ML estimates for real and hypothetical materials.

We ran ML-r²SCAN+rVV10 with HSE06 band edges on a trigonal MgI₂(0001)/6H SiC(101̄0) junction, fit 3 and found that its hole barrier from MgI₂ into SiC is -0.81 eV.

When a tetragonal CuAlS₂(101)/trigonal SrMg₂N₂(0001) junction is calculated with ML-r²SCAN+rVV10 with HSE06 band edges, the hole barrier from CuAlS₂ into SrMg₂N₂ is -0.66 eV.

When P63/m PrBr3(10-11) on F-43m GaSb(100), fit 2 is calculated with ML-r²SCAN+rVV10 with HSE06 band edges (remark: 4f levels left out), the hole barrier from PrBr₃ into GaSb is -3.07 eV.

When R-3c Ga2O3(01-12) on R-3m RbNdO2(0001) is calculated with ML-r²SCAN+rVV10 with HSE06 band edges (remark: 4f levels left out), the hole barrier from Ga₂O₃ into RbNdO₂ is -3.72 eV.

We ran ML-r²SCAN+rVV10 with HSE06 band edges on C2/m MgMoO4(110) on Fm-3m PbS(100) and found that its hole barrier from MgMoO₄ into PbS is -3.46 eV.

When I4/mcm AgAuF4(100) on Cmcm InPO4(010) is calculated with ML-r²SCAN+rVV10 with HSE06 band edges, the hole barrier from AgAuF₄ into InPO₄ is 0.84 eV.

When a trigonal La₂O₃(0001)/orthorhombic P(010) junction, fit 2 is calculated with ML-r²SCAN+rVV10 with HSE06 band edges, the hole barrier from La₂O₃ into P is -1.92 eV.

We ran ML-r²SCAN+rVV10 with HSE06 band edges on a post-perovskite CaPtO₃(011)/PbFCl-type BaHBr(001) junction and found that its hole barrier from CaPtO₃ into BaHBr is -0.17 eV.

We ran ML-r²SCAN+rVV10 with HSE06 band edges on a perovskite NdScO₃(100)/tetragonal AgAlS₂(110) junction (remark: 4f levels left out) and found that its hole barrier from NdScO₃ into AgAlS₂ is -1.61 eV.

We ran ML-r²SCAN+rVV10 with HSE06 band edges on a tetragonal Ba₄Sb₂O(001)/rock-salt MgO(100) junction and found that its hole barrier from Ba₄Sb₂O into MgO is 3.02 eV.

When a cubic Na₂Se(111)/rhombohedral LiRhO₂(101̄4) junction is calculated with ML-r²SCAN+rVV10 with HSE06 band edges, the hole barrier from Na₂Se into LiRhO₂ is -0.39 eV.

We ran ML-r²SCAN+rVV10 with HSE06 band edges on Pm-3m LaAlO3(110) on Imma Zn2SnO4(001) [spinel (100)] and found that its hole barrier from LaAlO₃ into Zn₂SnO₄ is -0.43 eV.

When a hexagonal AlN(101̄0)/rhombohedral CaSnF₆(011̄2) junction is calculated with ML-r²SCAN+rVV10 with HSE06 band edges, the hole barrier from AlN into CaSnF₆ is 4.17 eV.

We ran ML-r²SCAN+rVV10 with HSE06 band edges on Ibam SiS2(110) on R-3m Sr3P2O8(01-12) and found that its hole barrier from SiS₂ into Sr₃P₂O₈ is 0.40 eV.

We ran ML-r²SCAN+rVV10 with HSE06 band edges on a hexagonal CuScO₂(101̄0)/tetragonal HfO₂(001) junction and found that its hole barrier from CuScO₂ into HfO₂ is 2.67 eV.

We ran ML-r²SCAN+rVV10 with HSE06 band edges on P21/c Ba2Bi2O5(10-1) on P4/nbm BaAl2Te4(100) and found that its hole barrier from Ba₂Bi₂O₅ into BaAl₂Te₄ is -0.03 eV.

We ran ML-r²SCAN+rVV10 with HSE06 band edges on a tetragonal Ba₂CaWO₆(110)/hexagonal GaN(0001)B junction, fit 3 and found that its hole barrier from Ba₂CaWO₆ into GaN is -1.21 eV.

When a hexagonal WS₂(0001)/cubic Si(111) junction, fit 2 is calculated with ML-r²SCAN+rVV10 with HSE06 band edges, the hole barrier from WS₂ into Si is -0.10 eV.

When an antifluorite Li₂O(111)/tetragonal Zr₃GeO₈(101) junction is calculated with ML-r²SCAN+rVV10 with HSE06 band edges, the hole barrier from Li₂O into Zr₃GeO₈ is 0.43 eV.

We ran ML-r²SCAN+rVV10 with HSE06 band edges on Fm-3m SrTe(100) on R-3m Ba3As2O8(01-12) and found that its hole barrier from SrTe into Ba₃As₂O₈ is 3.54 eV.

When P42/mnm TiO2(100) on Cmc21 Ge2ON2(010) is calculated with ML-r²SCAN+rVV10 with HSE06 band edges, the hole barrier from TiO₂ into Ge₂ON₂ is -0.35 eV.

When Pm-3m CsHgF3(110) on P-3m1 CaMg2Sb2(10-11) is calculated with ML-r²SCAN+rVV10 with HSE06 band edges, the hole barrier from CsHgF₃ into CaMg₂Sb₂ is -2.30 eV.

When a cubic GaP(100)/rhombohedral NaErS₂(101̄4) junction, fit 2 is calculated with ML-r²SCAN+rVV10 with HSE06 band edges (remark: 4f levels left out), the hole barrier from GaP into NaErS₂ is 1.55 eV.

We ran ML-r²SCAN+rVV10 with HSE06 band edges on a cubic NbRuSb(110)/hexagonal MoSe₂(0001) junction, fit 2 and found that its hole barrier from NbRuSb into MoSe₂ is 0.53 eV.

When a monoclinic PbTi₃O₇(001)/cubic SrF₂(111) junction is calculated with ML-r²SCAN+rVV10 with HSE06 band edges, the hole barrier from PbTi₃O₇ into SrF₂ is 3.38 eV.

When R3m BaTiO3(11-20) on R-3c Ba3W2O9(11-23), fit 2 is calculated with ML-r²SCAN+rVV10 with HSE06 band edges, the hole barrier from BaTiO₃ into Ba₃W₂O₉ is 0.44 eV.

When a SiO₂(100) (I4̄2d)/pyrochlore Ca₂Ta₂O₇(100) junction is calculated with ML-r²SCAN+rVV10 with HSE06 band edges, the hole barrier from SiO₂ into Ca₂Ta₂O₇ is -3.21 eV.

We ran ML-r²SCAN+rVV10 with HSE06 band edges on a tetragonal ZnGeP₂(100)/tetragonal Pb₂ZrTiO₆(110) [perovskite (100)] junction and found that its hole barrier from ZnGeP₂ into Pb₂ZrTiO₆ is 0.94 eV.

We ran ML-r²SCAN+rVV10 with HSE06 band edges on Fm-3m Mg2Si(110) on Pnma YAlO3(001) and found that its hole barrier from Mg₂Si into YAlO₃ is 4.41 eV.

We ran ML-r²SCAN+rVV10 with HSE06 band edges on a trigonal SnSe₂(0001)/half-Heusler VFeSb(110) junction and found that its hole barrier from SnSe₂ into VFeSb is -0.17 eV.

We ran ML-r²SCAN+rVV10 with HSE06 band edges on a tetragonal InGaAs₂(100) [zincblende (110)]/rhombohedral AlF₃(101̄4) junction and found that its hole barrier from InGaAs₂ into AlF₃ is 6.84 eV.

We ran ML-r²SCAN+rVV10 with HSE06 band edges on a monoclinic LuNbO₄(110)/sodalite-type Ca₄Al₆O₁₃(100) junction and found that its hole barrier from LuNbO₄ into Ca₄Al₆O₁₃ is 0.26 eV.